Estimated by a model fitted to DFT

polar orthorhombic HfO2, Zr_Hf-F_i complex by estimated HSE06 => defect-pair binding energy for Zr_Hf(0) + F_i(+1) → Zr_Hf–F_i(+1) 0.02 eV